ML-r2SCAN with HSE06 band edges predicts that the Ge(001)/Hf3Si2 interface (remark: this method failed a lab check) has an electron barrier of 0.50 eV.
ML-r2SCAN with HSE06 band edges gives WNi4 on 4H-SiC(0001) (remark: this method failed a lab check) an electron barrier of 1.52 eV.
ML-r2SCAN with HSE06 band edges gives the F-terminated diamond(111)/Pt2Sn3 interface (remark: this method failed a lab check) an electron barrier of 0.84 eV.
ML-r2SCAN with HSE06 band edges gives the AlGaSb2(001)/ZrCr2 interface (remark: this method failed a lab check) an electron barrier of 0.47 eV.
ML-r2SCAN with HSE06 band edges gives the GaN(0001)/Er2Pt interface (remark: this method failed a lab check; 4f levels left out) an electron barrier of 0.88 eV.
ML-r2SCAN with HSE06 band edges predicts that TiAl2 on ZnSe(110) (remark: this method failed a lab check) has an electron barrier of 0.64 eV.
ML-r2SCAN with HSE06 band edges gives the InGaAs2(001)/RhGa interface (remark: this method failed a lab check) an electron barrier of 0.00 eV.
ML-r2SCAN with HSE06 band edges gives LaGa2 on CdSe(0001) (remark: this method failed a lab check) an electron barrier of -0.65 eV.
ML-r2SCAN with HSE06 band edges predicts that the 6H-SiC(0001)/ScAg interface (remark: this method failed a lab check) has an electron barrier of 1.16 eV.
ML-r2SCAN with HSE06 band edges predicts that the Ge(001)/LaPb3 interface (remark: this method failed a lab check) has an electron barrier of 0.27 eV.
ML-r2SCAN with HSE06 band edges predicts that the ZnSe(110)/TiCo2 interface (remark: this method failed a lab check) has an electron barrier of 0.66 eV.
ML-r2SCAN with HSE06 band edges gives the diamond(001)/HfIr3 interface (remark: this method failed a lab check) an electron barrier of 4.34 eV.
ML-r2SCAN with HSE06 band edges gives the Ge(110)/LuSi interface (remark: this method failed a lab check) an electron barrier of 0.50 eV.
ML-r2SCAN with HSE06 band edges predicts that Ta2Si on SiGe(110) (remark: this method failed a lab check) has an electron barrier of 0.59 eV.
ML-r2SCAN with HSE06 band edges predicts that ScCo2 on CdS(0001) (remark: this method failed a lab check) has an electron barrier of -0.42 eV.
ML-r2SCAN with HSE06 band edges predicts that the AlN(10-10)/Ta5B6 interface (remark: this method failed a lab check) has an electron barrier of 2.61 eV.